Values estimated by a neural network.

MgTi3O7 [R-3]; ML-r2SCAN meta-GGA; shear modulus of elasticity: 74 GPa
Mg2PtAu4Cu [P4/mmm]; ML-r2SCAN meta-GGA; compression modulus: 136 GPa
MgCdTe<sub>2</sub> [I-42d, No. 122]; ML-r2SCAN+rVV10 (remark: without LO-TO splitting); maximum zone-center phonon frequency (no LO-TO splitting): 258 cm⁻¹
CoTaO3F [P-1]; ML-r2SCAN+U and HSE06; low-frequency dielectric constant: 14
WAl<sub>3</sub>Rb<sub>2</sub>(110) surface [P4/mmm, No. 123]; ML-r2SCAN meta-GGA; surface energy γ: 0.3 J/m2
Pm-3m LaCd(110) on F-43m AlAs(100); ML-r2SCAN+rVV10 with HSE06 band edges (remark: this method failed a lab check); n-type Schottky barrier height: 0.7 eV
Ca3CuSb2O9 [C2/m]; ML-r2SCAN meta-GGA; hole effective mass: 2.8 m₀
Al0.5625Ga0.4375As0.875P0.125/GaAs on GaAs(110); ML-HSE06+SOC (remark: this method failed a lab check); conduction band discontinuity ΔE<sub>c</sub> (positive if higher in the second layer): -0.3 eV
Ga<sub>0.625</sub>In<sub>0.375</sub>Sb/gallium phosphide heterojunction on GaSb(001); ML-HSE06+SOC (remark: this method failed a lab check); valence band discontinuity ΔE<sub>v</sub> (positive if higher in the first layer): 0.5 eV
cubic nickel monoaluminide (111)/cubic zinc aluminate (110) Schottky contact; ML-r2SCAN+rVV10 with HSE06 band edges (remark: this method failed a lab check); n-type Schottky barrier height: 2.3 eV
Pm-3m PrHg(111) on I41/amd Mo2N(100), fit 2; ML-r2SCAN+rVV10 (remark: this method failed a lab check); work per unit area to separate the interface into two free surfaces: 2.4 J/m2
Sm<sub>3</sub>Th<sub>4</sub>N<sub>6</sub>(11-20) surface [R3, No. 146]; ML-r2SCAN meta-GGA; workfunction: 2.6 eV
NaAg2AsSe4 [P21/c]; ML-r2SCAN meta-GGA; hole effective mass: 1.0 m₀
TiCu deposited on 4H-SiC (0001); ML-r2SCAN with HSE06 band edges (remark: this method failed a lab check); n-type Schottky barrier height: 1.2 eV
CaSrTi<sub>2</sub>O<sub>6</sub>(100) surface [P4/mmm, No. 123], from the bulk band edges; ML-HSE06 hybrid DFT; ionization energy: 6.3 eV
Ra(PF<sub>6</sub>)<sub>2</sub>(001) surface [P-4m2, No. 115]; ML-r2SCAN+rVV10; ionization energy: 9.7 eV